Surrogate-model predictions

* Ga(010) on MoO2(100) (tugarinovite structure): ML-estimated r²SCAN+rVV10 (remark: this method has passed no lab check, and failed one on pairs that react) work of interfacial separation per unit area 1.4 J/m²
* Pm-3m NdCd(111) on C2/c CaGa4O7(100): ML-estimated r²SCAN+rVV10 (remark: this method failed a lab check: work of separation) interface separation energy 3.1 J/m²
* cubic NdCd(110) deposited on hexagonal YSi2(10-10): ML-estimated r²SCAN+rVV10 interface separation energy 1.9 J/m²
* Ta(110) on a TiAl-ended antiperovskite-structured Ti3AlC(001) substrate: ML-estimated r²SCAN+rVV10 (remark: this method has passed no lab check, and failed one on pairs that react) work of interfacial separation per unit area 3.6 J/m²
* hexagonal Ti(10-10) deposited on cubic Fe(100): ML-estimated r²SCAN+rVV10 interface separation energy 5.2 J/m²
* TaN(11-20) (P-62m) deposited on orthorhombic Ca2Ge(100): ML-estimated r²SCAN+rVV10 (remark: this method failed a lab check: work of separation) interface separation energy 1.6 J/m²
* cubic TiRe(110) deposited on orthorhombic In4Te3(010): ML-estimated r²SCAN+rVV10 (remark: this method failed a lab check: work of separation) interface separation energy 1.5 J/m²
* cubic SrO(100) deposited on trigonal GeO2(10-11): ML-estimated r²SCAN+rVV10 interface separation energy 1.5 J/m²
* cubic LaPd3(110) deposited on cubic CsAu(110): ML-estimated r²SCAN+rVV10 (remark: this method failed a lab check: work of separation) interface separation energy 1.5 J/m²
* tetragonal Zr2Ni(101) deposited on tetragonal Hf2Si(101): ML-estimated r²SCAN+rVV10 interface separation energy 4.1 J/m²
* La(111) on a Fe2P-structured Pd2Si(0001) substrate: ML-estimated r²SCAN+rVV10 (remark: this method has passed no lab check, and failed one on pairs that react) work of interfacial separation per unit area 3.1 J/m²
* trigonal La2O3(01-11) deposited on rhombohedral InSe(0001): ML-estimated r²SCAN+rVV10 interface separation energy 0.4 J/m²
* rhombohedral KHoS2(10-14) deposited on orthorhombic K2S3(110): ML-estimated r²SCAN+rVV10 interface separation energy 0.4 J/m²
* Cu3Au(111) on a molybdenum disilicide-structured MoSi2(110) substrate: ML-estimated r²SCAN+rVV10 (remark: this method has passed no lab check, and failed one on pairs that react) work of interfacial separation per unit area 3.1 J/m²
* tetragonal Gd2BiO2(101) deposited on cubic Nb(100): ML-estimated r²SCAN+rVV10 interface separation energy 2.7 J/m²
* tetragonal Cu2ZnSnS4(001) deposited on tetragonal HfO2(001): ML-estimated r²SCAN+rVV10 interface separation energy 0.6 J/m²
* cubic Al(111) deposited on orthorhombic Ni3B(010): ML-estimated r²SCAN+rVV10 interface separation energy 4.6 J/m²
* P63/mmc AuSn(0001) on I4/mmm MoSi2(110): ML-estimated r²SCAN+rVV10 interface separation energy 2.3 J/m²
* cubic Pb(100) deposited on orthorhombic MoGe2(101): ML-estimated r²SCAN+rVV10 interface separation energy 1.9 J/m²
* trigonal SnS2(0001) deposited on tetragonal Cu2HgSiTe4(103): ML-estimated r²SCAN+rVV10 interface separation energy 0.2 J/m²
* cubic Pt(111) deposited on monoclinic PrCuS2(001): ML-estimated r²SCAN+rVV10 (remark: this method failed a lab check: work of separation) interface separation energy 2 J/m²
* cubic LaSe(100) deposited on tetragonal CuAl2(211): ML-estimated r²SCAN+rVV10 interface separation energy 1.5 J/m²
* Fm-3m LiBr(100) on P-1 CaGe2O5(100): ML-estimated r²SCAN+rVV10 interface separation energy 0.5 J/m²
* Pn-3m Ag2O(110) on Fm-3m PbTe(100): ML-estimated r²SCAN+rVV10 interface separation energy 1.1 J/m²